Machine-learning estimates, not calculations

I4/mmm Y2BiO2(103) on Pnma Sn2S3(001) / estimated r²SCAN+rVV10 (remark: this method failed a lab check: work of separation) / W_sep: 0.9 J/m^2
InSe(0001) (P-6m2) covered by cubic RuAl(111) / estimated r²SCAN+rVV10 (remark: this method failed a lab check: work of separation) / W_sep: 1.94 J/m^2
face-centered cubic Ni(100) covered by CaCu5-type YCo5(10-10) / estimated r²SCAN+rVV10 / W_sep: 3.79 J/m^2
NaF(110) covered by Ir(001) / estimated r²SCAN+rVV10 (remark: this method failed a lab check: a work of adhesion's change between two substrates) / W_sep: 0.72 J/m^2
Fd-3m Pd13Te3(100) on Pm-3m ThRh3(100) / estimated r²SCAN+rVV10 / W_sep: 3.5 J/m^2
half-Heusler NbFeSb(100) covered by cubic RbH(100) / estimated r²SCAN+rVV10 / W_sep: 1.11 J/m^2
wurtz-stannite Cu2HgSiSe4(010) covered by orthorhombic IrSi(101) / estimated r²SCAN+rVV10 (remark: this method failed a lab check: work of separation) / W_sep: 1.16 J/m^2
CuPd(110) on MgF2(100) (rutile structure) / estimated r²SCAN+rVV10 (remark: this method failed a lab check: a work of adhesion's change between two substrates) / W_sep: 0.42 J/m^2
cubic Pd3Sn(100) covered by cubic TiN(100) / estimated r²SCAN+rVV10 / W_sep: 2.28 J/m^2
body-centered tetragonal In(001) covered by L21 Co2FeAl(111) / estimated r²SCAN+rVV10 / W_sep: 2.49 J/m^2
tetragonal TaAs(001) covered by orthorhombic BaAg2(011) / estimated r²SCAN+rVV10 / W_sep: 1.8 J/m^2
cubic FeSi(100) covered by cubic PbTe(110) / estimated r²SCAN+rVV10 / W_sep: 1.52 J/m^2
Fm-3m ThN(111) on I4/mmm Cs2HgO2(110) / estimated r²SCAN+rVV10 (remark: this method failed a lab check: work of separation) / W_sep: 3.18 J/m^2
tetragonal MgH2(110) covered by tetragonal CoPt(001) / estimated r²SCAN+rVV10 (remark: this method failed a lab check: work of separation) / W_sep: 2.79 J/m^2
orthorhombic Nb3B4(001) covered by tetragonal W5Si3(101) / estimated r²SCAN+rVV10 / W_sep: 4.49 J/m^2
I4/mcm W5Si3(100) on Pnma SrCaSn(100) / estimated r²SCAN+rVV10 (remark: this method failed a lab check: work of separation) / W_sep: 2.02 J/m^2
Pb-terminated PbTiO3(100) covered by Zn(0001) / estimated r²SCAN+rVV10 (remark: this method failed a lab check: a work of adhesion's change between two substrates) / W_sep: 0.5 J/m^2
pyrite-type PdAs2(110) covered by cubic LaS(100) / estimated r²SCAN+rVV10 / W_sep: 1.66 J/m^2
P-62m Pd2Ge(11-21) on P-421c Pd4S(110) / estimated r²SCAN+rVV10 / W_sep: 3.09 J/m^2
C2/m Ta2Te3(20-1) on P63/mmc NiAs(10-10) / estimated r²SCAN+rVV10 / W_sep: 0.46 J/m^2
LiTaO3(11−20) covered by Al(111) / estimated r²SCAN+rVV10 (remark: this method failed a lab check: a work of adhesion's change between two substrates) / W_sep: 1.39 J/m^2
tetragonal Ba2OTe(001) covered by rhombohedral Zr3O(10-11) / estimated r²SCAN+rVV10 (remark: this method failed a lab check: work of separation) / W_sep: 1 J/m^2
TiSi2(001) (Fddd) covered by hexagonal Hf(10-10) / estimated r²SCAN+rVV10 / W_sep: 3.8 J/m^2
R-3m Y2C(0001) on Pnma SrCaGe(001) / estimated r²SCAN+rVV10 (remark: this method failed a lab check: work of separation) / W_sep: 1.19 J/m^2